# Estimates from a network trained on simulations for known or invented materials

With ML-r2SCAN+rVV10 with HSE06 band edges, we obtain for the Os (0001)–CaO (001) (rock salt structure) interface a ΦBn of 3.05 eV.

With ML-r2SCAN+rVV10 with HSE06 band edges, we obtain for Sn(100) on SrF2(111) (fluorite structure) a ΦBn of 3.61 eV.

Calculations on the Ce (111)–NaTaO3 (120) (orthorhombic perovskite structure) interface with ML-r2SCAN+rVV10 with HSE06 band edges yield a ΦBn of -0.11 eV.

With ML-r2SCAN+rVV10 with HSE06 band edges, we obtain for Tl(0001) on Li3PO4(110) (lithiophosphate structure) a ΦBn of 4.40 eV.